Estimates, from a fitted model

One useful number: R-3m Fe6P has an ML-estimated transverse sound velocity of 2.90 km·s⁻¹.